Output of a DFT surrogate for known or invented materials.

We ran ML-r2SCAN meta-GGA on a (101̄0) slab of trigonal Hf4 In5 W2 in P3̄m1, #164 and found that its adsorption energy of H by r2SCAN is -0.90 eV.

We ran ML-r2SCAN meta-GGA on the (101) surface of PbSc2S4 in Pnnm and found that its adsorption energy of NH2 by r2SCAN is 0.21 eV.

We ran an ML model of the study of adsorption in HSE06+D4 (starting from r2SCAN's structures) on the (010) surface of Cu2HgGeSe3Po in Cm and found that its adsorption energy of F by HSE06+D4 is 0.11 eV.

We ran ML-RPBE on a (101) slab of orthorhombic La1 Nd1 Se3 in Pnma, #62 and found that its adsorption energy of Cl by RPBE is -0.77 eV.

We ran an ML model of the study of adsorption in HSE06 (starting from r2SCAN's structures) on a (211) slab of tetragonal Hf4 Mo1 O10 in I4₁/a, #88 and found that its adsorption energy of H by HSE06 is -0.65 eV.

We ran ML-r2SCAN meta-GGA on the (010) surface of NbRhZn in Cmcm and found that its adsorption energy of H by r2SCAN is -0.46 eV.

When a (201̄) slab of monoclinic Ge13 Pt3 Te13 in C2/m, #12 is calculated with an ML model of the study of adsorption in HSE06 (starting from r2SCAN's structures), the adsorption energy of H by HSE06 is 0.04 eV.

We ran ML-RPBE on the (100) surface of ThCo2Sb2 in P4/nmm and found that its adsorption energy of OH by RPBE is -1.35 eV.

When a (011) slab of orthorhombic Hg3 Ta13 Ti2 in Cmm2, #35 is calculated with ML-r2SCAN meta-GGA, the adsorption energy of F by r2SCAN is -2.55 eV.

We ran an ML model of the study of adsorption in HSE06+D4 (starting from r2SCAN's structures) on a (0001) slab of rhombohedral In1 Mn1 in R3m, #160 and found that its adsorption energy of H by HSE06+D4 is -0.54 eV.

We ran ML-RPBE on a (0001) slab of hexagonal Fe1 N3 Nb2 in P6₃/mmc, #194 and found that its adsorption energy of OH by RPBE is -0.76 eV.

When the (201) surface of W4B3 in Cmmm is calculated with ML-RPBE, the adsorption energy of Cl by RPBE is -1.25 eV.

When the (10-14) surface of YTaC2 in R-3m is calculated with an ML model of the study of adsorption in HSE06 (starting from r2SCAN's structures), the adsorption energy of H by HSE06 is -0.91 eV.

When a (122) slab of orthorhombic Ag3 Al16 Ca6 Cu8 Y3 in Amm2, #38 is calculated with ML-RPBE, the adsorption energy of OH by RPBE is -1.76 eV.

When the (20-1) surface of Ta2CrSi3Ge3 in C2 is calculated with an ML model of the study of adsorption in HSE06 (starting from r2SCAN's structures), the adsorption energy of Cl by HSE06 is -1.33 eV.

When a (0001) slab of hexagonal Al3 C5 Ta3 in P6₃/mmc, #194 is calculated with an ML model of the study of adsorption in HSE06 (starting from r2SCAN+rVV10's structures), the adsorption energy of O by HSE06 is -1.36 eV.

When a (100) slab of cubic Al1 P4 Tl3 in P4̄3m, #215 is calculated with an ML model of the study of adsorption in HSE06 (starting from r2SCAN's structures), the adsorption energy of F by HSE06 is -0.35 eV.

We ran ML-RPBE on the (001) surface of Li6ZnAl5 in P4/mmm and found that its adsorption energy of OH by RPBE is -1.34 eV.

When a (100) slab of monoclinic Al1 Ba2 La1 O12 Sc2 Zr2 in C2/m, #12 is calculated with ML-RPBE, the adsorption energy of C by RPBE is 4.52 eV.

When a (111̄) slab of monoclinic Cu1 Ni1 Sn2 in P2₁/m, #11 is calculated with ML-r2SCAN meta-GGA, the adsorption energy of OH by r2SCAN is -0.14 eV.

We ran ML-RPBE on a (011) slab of orthorhombic Mn1 Si2 Zr1 in Pbam, #55 and found that its adsorption energy of H2O by RPBE is -0.79 eV.

When a (114) slab of orthorhombic Ba3 Pt4 Si4 in Immm, #71 is calculated with an ML model of the study of adsorption in HSE06 (starting from r2SCAN's structures), the adsorption energy of CO by HSE06 is -1.14 eV.

When a (101̄1) slab of hexagonal Ir1 Sn1 in P6₃/mmc, #194 is calculated with an ML model of the study of adsorption in HSE06+D4 (starting from r2SCAN's structures), the adsorption energy of CO by HSE06+D4 is -2.24 eV.

When a (001) slab of tetragonal As1 Ni1 Sn2 in P4mm, #99 is calculated with ML-RPBE, the adsorption energy of O by RPBE is 0.89 eV.